ML-r²SCAN gives a neutral Ag vacancy in Y6Sc3In7Ag2Ir3 (space group P4/mmm) (Ag-rich) a formation energy E<sub>f</sub> of 0.90 eV.
ML-r²SCAN predicts that the (110) facet of Rh<sub>2</sub>Mg<sub>3</sub>La<sub>4</sub> (space group #10) has an E<sub>surf</sub> of 0.81 J/m².
ML-r²SCAN gives Mn<sub>2</sub>CeC<sub>3</sub> (space group #88) an electrical resistivity at 300 K of 129 μΩ·cm.
ML-r2SCAN+rVV10 gives ordered Sn<sub>0.2</sub>Ge<sub>0.8</sub>S (space group #14) an incompressibility of 29.8 GPa.